Estimates for ideal, clean interfaces

Formula & Functional & Remark & Ideal work of separation [J/m2] \\
\hline
Fddd TiSi2(001) on Pm-3m ZrRu(110) & ML-predicted r2SCAN+rVV10 & - & 3.9 \\
film of AgMg(110) on Y-ended aluminium diboride-structured YB2(11−21) & ML-predicted r2SCAN+rVV10 & this method has passed no lab check, and failed one on pairs that react & 1.5 \\
Fd-3m YIr2(100) on Pnma SrH2(100) & ML-predicted r2SCAN+rVV10 & this method failed a lab check: work of separation & 1.9 \\
film of Cu(001) on B-ended aluminium diboride-structured MgB2(0001) & ML-predicted r2SCAN+rVV10 & this method has passed no lab check, and failed one on pairs that react & 4.2 \\
P6_322 Ni3N(0001) with an I4/m Ti4O5(100) overlayer & ML-predicted r2SCAN+rVV10 & - & 3.7 \\
R-3m LiPb(01-12) with a P2_13 PtAl(100) overlayer & ML-predicted r2SCAN+rVV10 & - & 1.7 \\
I-4 Ni3P(101) with a Pnma Fe3C(010) overlayer & ML-predicted r2SCAN+rVV10 & - & 4.5 \\
R-3m KDyS2(10-14) with a R3m BaTiO3(11-20) overlayer & ML-predicted r2SCAN+rVV10 & - & 0.9 \\
Im-3m Ir3Ge7(110) with an I4/mcm Mo5Si3(101) overlayer & ML-predicted r2SCAN+rVV10 & - & 3.1 \\
film of Re(0001) on wurtzite-structured GaN(11−20) & ML-predicted r2SCAN+rVV10 & this method failed its lab check & 2.5 \\
P4_2/nmc HfO2(001) with a Fm-3m Co(110) overlayer & ML-predicted r2SCAN+rVV10 & this method failed a lab check: work of separation & 1.6 \\
Pnma Ba3GeO(010) with a P4/nmm HfSiS(001) overlayer & ML-predicted r2SCAN+rVV10 & this method failed a lab check: work of separation & 0.8 \\
I4_1md TaP(103) with a P6_3/mmc V2GaC(0001) overlayer & ML-predicted r2SCAN+rVV10 & - & 4.3 \\
Fd-3m ZnAl2O4(100) with a P-6m2 WC(10-10) overlayer & ML-predicted r2SCAN+rVV10 & this method failed a lab check: work of separation & 1.7 \\
Fm-3m Li2Te(111) with a Fm-3m Li2S(111) overlayer & ML-predicted r2SCAN+rVV10 & - & 0.4 \\
P6_3/mmc MoSe2(0001) with a Pm-3m PrB6(111) overlayer & ML-predicted r2SCAN+rVV10 & this method failed a lab check: work of separation & 0.4 \\